Surrogate-model predictions for possibly hypothetical materials:

We ran ML-DFT-r2SCAN on Y4Sc3Al5O24 in Pbcn and found that its density is 4.09 g/cm³.

When Hg2GeBi4 in P21/m is calculated with ML-r2SCAN+rVV10, the Young's modulus is 25.3 GPa.

When Sr7CaPd56Au8 in P2/m is calculated with ML-DFT-r2SCAN, the interband ε2 (1 eV) is 37.5.

We ran ML-DFT-r2SCAN on FeIn5Al6 in R-3m and found that its density is 5.37 g/cm³.

We ran ML-r2SCAN shifted to the HSE06 gap on KRb4Li2F7 in P4/m and found that its refractive index at 589 nm is 1.43.

We ran ML-r2SCAN + SOC on C6H12Fr2O12S2 in R3m and found that its conduction spin splitting coefficient α is 0.0688 eV Å.

We ran ML-r2SCAN+rVV10 on Y2LaSe in Cmcm and found that its interband ε2 (3 eV) is 7.17.

We ran ML-r2SCAN+rVV10 and PBEsol+U on Zn4MnTe5 in I-4 and found that its birefringence is 0.000.

When La2PdZn2 in C2/m is calculated with ML-DFT-r2SCAN, the mean interband ε2 from 800 to 2500 nm is 49.4.

When Mg4Zn2Te2Se3S in Ima2 is calculated with ML-HSEsol, the predicted least direct gap is 2.68 eV.

When TlInSnTe2Se2 in C2 is calculated with ML-r2SCAN+rVV10 and r2SCAN, the mean longitudinal polar phonon is 12.0 meV.

We ran ML-r2SCAN shifted to the HSE06 gap on Sr2Ni2O4Te in Pnma and found that its refractive index at long wavelengths is 2.65.